Please note that all values here are machine-learned estimates of the indicated method's results, not actual calculations or measurements. Some random noise has been added.

If you need the interfacial work of separation for the Ru(0001)/rock salt-type MgO(110) boundary decorated with 0.35 ML of N (remark: not checked against measurements), ML-r2SCAN gives 1.5 J/m2.
We report the ML-r2SCAN+rVV10 work of separation (relaxed, with the impurity staying on whichever surface gives the lower energy) for a film of Cu(001) on W5Si3(101) (W5Si3 structure) with 1.9 S atoms per square nanometre at the interface (remark: this method has passed no lab check, and failed one on pairs that react) as 2.6 J/m2.
Estimated work of separation for the Cu(111)/TeO2(101) (paratellurite structure) interface with O at an areal density of 3.5 nm^-2 (remark: not checked against measurements) (ML-r2SCAN): about 0.5 J/m2.
For Ag(111) on TiSi2(111) (C49 structure) with B at a dose of 1.2e15 cm^-2 where the two meet (remark: not checked against measurements), the work of separation (relaxed separated slabs minus the joined interface, per unit area, with the impurity on its preferred side) expected from ML-r2SCAN is 1.2 J/m².
ML-r2SCAN+rVV10 predicts the film-substrate work of separation (including relaxation, with the impurity remaining on the surface where it is more stable) for Bi(0001) on MoN-ended δ-MoN-type MoN(11-20) with C impurities at 1.1e15 cm⁻² trapped beneath the film (remark: this method has passed no lab check, and failed one on pairs that react) to be 0.8 J/m2.
[ML-r2SCAN] The film-substrate work of separation (including relaxation, with the impurity remaining on the surface where it is more stable) for the Pt(001)/β-silicon nitride-type Si3N4(0001) stack with C at a coverage of 0.85 ML between the layers (remark: not checked against measurements) is about 2.9 J/m².
We consider a film of Pd(001) on BaO-ended BaTiO3(001) (cubic perovskite structure) with Ti at 6.3 atoms per nm² at the interface (remark: this method failed a lab check: a work of adhesion's change between two substrates), for which the ML-r2SCAN+rVV10 relaxed work of adhesion is about 1.52 J/m2.
If you need the relaxed separation work (lower of the values for leaving the impurity on the film or on the substrate) for an overlayer of Pd(111) on TiN(001) (rock salt structure) with 4.5 C atoms per square nanometre at the buried interface (remark: this method has passed no lab check, and failed one on pairs that react), ML-r2SCAN+rVV10 gives about 1.9 J/m2.
